{"formula": "Al9Ga4Cu4Pd3", "sg": "P21/m", "xc": "ML-r2SCAN", "states at the Fermi level [per eV per atom]": 0.244}
{"formula": "AlMoReO8", "sg": "P3m1", "xc": "ML-HSE06", "estimated least direct gap [eV]": 4.76}